Learned estimates of DFT results for known or invented materials (not calculations):

When Ta4VO9 (#13) is calculated with ML-r2SCAN, averaged at 300 K, over all directions, the ⟨mh*⟩ is 4.6 m0.

We ran ML-DFT (r2SCAN) on Ag5AuBr6 (#12) and found that its mh* is 0.88 m0.

We ran ML-r2SCAN+U on TiFe(GaO3)2 (#2) and found that its mh* is 24.7 m0.

We ran ML-r2SCAN+rVV10 on Cs4AuI3 (#229) and found that its mh* is 1.57 m0.

When ScAl2Pb2Br10F3 (#164) is calculated with ML-DFT (r2SCAN), the mh* is 2.35 m0.

When Zn2GeTe4 (#33) is calculated with ML-r2SCAN+rVV10, the mh* is 0.51 m0.

When Bi2GeS5 (Cmc21) is calculated with ML-r2SCAN+rVV10, the mh* is 1.06 m0.

When Li16Ta2ON8 (#148) is calculated with ML-DFT (r2SCAN), the mh* is 4.5 m0.

We ran ML-r2SCAN+rVV10 on Zr4Ag6S11 (#5) and found that its mh* is 0.90 m0.

We ran ML-DFT (r2SCAN) on Y3AlO7 (P-1) and found that its mh* is 3.5 m0.

When C11H13N2O2PTe (#2) is calculated with ML-r2SCAN+rVV10, the mh* is 6.3 m0.

We ran ML-DFT (r2SCAN) on Mg3GaH9 (#9) and found that its mh* is 1.64 m0.

When Ba2CaLa6Te12 (#122) is calculated with ML-r2SCAN+rVV10, without spin-orbit coupling, averaged at 300 K, over all directions, the ⟨mh*⟩ is 0.70 m0.

When Ag2Sc2SnS6 (#38) is calculated with ML-DFT (r2SCAN), the mh* is 0.72 m0.

We ran ML-DFT (r2SCAN) on SrGa2O4 (R3c) and found that its mh* is 8.9 m0.

We ran ML-DFT (r2SCAN) on RbNF6 (#148) and found that its mh* is 16.0 m0.